Q: What does an ML model of the study of adsorption in HSE06+D4 (starting from r2SCAN's structures) give for the (001) LaCu₃ surface [Pmma]?
A: The energy change on nitrogen adsorption using the HSE06 hybrid functional with Grimme's D4 dispersion is -1.3 eV.

Q: What does ML-r2SCAN+rVV10 and PBEsol+U give for BaCaMg₆CoSeS₈ [P2₁/c]?
A: The high-frequency dielectric constant is 5.4.

Task: estimate the ML model of the study of a defect (r2SCAN+rVV10, against HSE06's band edges, with one trapped carrier's self-interaction removed) result for the Li(Mg) defect in MgCdSiS₄ [I-4] (remark: further charges may be stable).
Answer: energy of formation of the defect with the Fermi energy at the gap centre, in the growth limit that favours it 0.1 eV

Task: estimate the ML-r²SCAN result for Li₂Ba₅Mg₃H₁₈ [Cmm2].
Answer: high-frequency dielectric constant ε∞ (r2SCAN) 4.0

Task: estimate the ML-r²SCAN result for the F impurity in Pt at T = 850 K.
Answer: ΔG_seg (bulk → GB) -0.6 eV

Task: estimate the ML-DD-RSH-CAM result for the Rb(Ba) defect in BaSr₂Si₂O₇ [Cmcm] (remark: further charges may be stable).
Answer: acceptor level (0/-) above Ev 2.3 eV

Q: What does ML-r²SCAN give for ordered K₀.₅Na₀.₅Cu₃Te₂ [C2/m]?
A: The high-frequency dielectric constant ε∞ (r2SCAN) is 10.

Task: estimate the ML-HSE06+D3 result for the neutral Va(Te) defect in BiInTe₃ [R3m] (Te-rich).
Answer: formation energy 1.6 eV

Task: estimate the ML-r2SCAN+rVV10 with HSE06 band edges result for the Zn(0001)/single-layer HfS₂ junction (remark: this method failed a lab check).
Answer: n-type barrier height 0.3 eV

Q: What does ML-r2SCAN+rVV10 give for NiNb₆S₈ [P-3]?
A: The modulus of rigidity (G) is 69 GPa.

Task: estimate the ML-r²SCAN result for Zr₃₅.₆K₅.₃O₂₉.₅N₂₉.₅ glass (remark: a learned potential made the glass).
Answer: zero-frequency dielectric constant 26

Task: estimate the ML-r2SCAN+rVV10 result for RbAgZnCl₄ [P2₁/m].
Answer: hole effective mass 2.4 m0

Q: What does ML-rev-vdW-DF2 give for Y₇Se₁₂ [C222]?
A: The estimated bandgap is 0.0 eV.

Q: What does ML-r2SCAN+rVV10 give for the neutral Va(Sb) defect in Ba₆Sb₂N [Cmce] (Sb-rich)?
A: The formation energy is 3.8 eV.

Task: estimate the ML-r²SCAN result for amorphous SiO₂/HfO₂ with a mixed-oxide dipole layer (50% Ga, 50% Li) (remark: a learned potential made the glass; this method failed a lab check; the HfO2 is largely crystalline).
Answer: shift in threshold voltage -0.53 V

Task: estimate the ML-r2SCAN+rVV10 result for the (001) Ni₂SnSb surface [Pmma].
Answer: E_surf 1.0 J/m2

Q: What does ML-r²SCAN give for a-ZrO₂ with a MgV metal gate (remark: a learned potential made the glass)?
A: The unrelaxed interfacial separation energy per unit area is 2.1 J/m2.

Q: What does ML-r2SCAN+rVV10 with HSE06 band edges give for AuSn(10-11)/WSe₂(0001) (remark: this method failed a lab check)?
A: The n-type barrier height is 0.6 eV.

Task: estimate the ML-r²SCAN result for Sc₆FeAg₃ [P2₁/m].
Answer: estimated bandgap 0.0 eV

Q: What does ML-r²SCAN give for Cd₂Pt₃O₈ [R-3m]?
A: The electron effective mass is 1.0 m0.

Task: estimate the ML-r²SCAN result for Sm₄Zr₄Sb₂Se₆O₁₁ [C2/c] (at 300 K).
Answer: κL (isotopically pure) 2.1 W m-1 K-1

Q: What does an ML model of a dielectric-dependent hybrid + SOC give for the SrHfO₃/NaSbO₃ heterojunction on LaInO₃(001) (remark: this method failed a lab check)?
A: The valence band discontinuity ΔEv (positive if higher in the first layer) is -0.1 eV.

Q: What does ML-r²SCAN give for the (100) surface of Zr7SiAgAs3 [P4]?
A: The E_vac − EF is 3.8 eV.

Q: What does ML-r²SCAN give for ordered Hf₀.₅Zr₀.₅Sc₃H₈ [Cmm2]?
A: The estimated bandgap is 0.0 eV.

Q: What does ML-r2SCAN+rVV10 give for Cs₃Ca₂PaS₆ [C2/m] (at 300 K)?
A: The κL (isotopically pure) is 2.2 W m-1 K-1.

Task: estimate the ML-r2SCAN+rVV10 with HSE06 band edges result for the Co(10-10)/single-layer Bi₂Te₃ junction (remark: this method failed a lab check).
Answer: n-type barrier height -0.7 eV

Task: estimate the ML-B3LYP result for Cd₄OSe₃ [P-43m].
Answer: high-frequency dielectric constant 6.3

Q: What does ML-r2SCAN+rVV10 give for Li₃Mg₂In₆Sb₃Te₉ [C2/m]?
A: The ΔEf is -0.6 eV atom⁻¹.

Q: What does ML-r2SCAN+rVV10 give for the (010) surface of AgAlTeSe [Cc]?
A: The ionisation energy is 5.8 eV.

Q: What does ML-r2SCAN with HSE06's shift give for Ta₂₀.₇Ge₄.₄Nb₄.₁O₇₀.₈ glass (remark: a learned potential made the glass; this method failed a lab check)?
A: The estimated optical band gap Eg from the Tauc plot is 4.6 eV.

Q: What does ML-r2SCAN with HSE06's shift give for Si₂₇.₄Ta₇.₉La₂.₃O₃₁.₂N₃₁.₂ glass (remark: a learned potential made the glass; this method failed a lab check)?
A: The estimated optical band gap Eg from the Tauc plot is 3.7 eV.

Task: estimate the ML-r2SCAN with HSE06 band edges result for the Cuᵢ defect in CuGaSe₂ [I-42d] (in the growth that favours it most) (remark: further charges may be stable).
Answer: defect formation enthalpy with the Fermi energy at midgap 1.4 eV